A fitted model's guesses for known or invented materials (not first-principles results)

ScVWO7 (R-3m) / ML-r²SCAN / mean lattice thermal conductivity with one isotope of each element at 300 K by the Boltzmann equation in r2SCAN 2.0 W/(m K)
RbAu<sub>3</sub>Se<sub>2</sub> (P-3m1), temperature: 300 K / ML-r²SCAN / isotopically pure lattice thermal conductivity 0.4 W/(m K)
Li5ReO6 (C2/m), at 300 K / ML-r²SCAN / isotopically pure lattice thermal conductivity 4 W/(m K)
K2W2O7 (P21/c) / ML-r²SCAN / mean lattice thermal conductivity with one isotope of each element at 300 K by the Boltzmann equation in r2SCAN 2.3 W/(m K)
Cs<sub>4</sub>BaAu<sub>6</sub> (R-3c), temperature: 300 / ML-r²SCAN / mean lattice thermal conductivity with one isotope of each element at 300 K by the Boltzmann equation in r2SCAN 0.26 W/(m K)
MgP2O6 (P-31m) / ML-r²SCAN / mean lattice thermal conductivity with one isotope of each element at 300 K by the Boltzmann equation in r2SCAN 26 W/(m K)
Ca<sub>4</sub>PNSe (Cmcm), temperature: 300 / ML-r²SCAN / mean lattice thermal conductivity with one isotope of each element at 300 K by the Boltzmann equation in r2SCAN 2.5 W/(m K)
PdPtTeO<sub>6</sub> (P-31c), temperature: 300 / ML-r²SCAN / mean lattice thermal conductivity with one isotope of each element at 300 K by the Boltzmann equation in r2SCAN 19 W/(m K)
LaCrBiO<sub>6</sub> (Cmcm), temperature: 300 K / ML-r²SCAN+U / isotopically pure lattice thermal conductivity 1.8 W/(m K)
LaGaWO6 (P63/m), at 300 K / ML-r²SCAN / isotopically pure lattice thermal conductivity 4 W/(m K)
RbMgAlO3 (P213), at 300 K / ML-r²SCAN / isotopically pure lattice thermal conductivity 5 W/(m K)
Ti<sub>4</sub>Sn<sub>2</sub>TaAsO<sub>13</sub> (P2<sub>1</sub>), temperature: 300 / ML-r²SCAN / mean lattice thermal conductivity with one isotope of each element at 300 K by the Boltzmann equation in r2SCAN 3.0 W/(m K)